Machine-learning estimates for real and hypothetical materials (not calculations).

ML-HSE06 with spin–orbit coupling run on InSb₀.₅₆₂₅P₀.₄₃₇₅–Al₀.₈₇₅In₀.₁₂₅Sb heterointerface, pseudomorphic on In₀.₇₅Al₀.₂₅As(001) (remark: this method failed a lab check) finished: conduction band lineup (In₀.₁₂₅Al₀.₈₇₅Sb measured from InP₀.₄₃₇₅Sb₀.₅₆₂₅) = 0.7 eV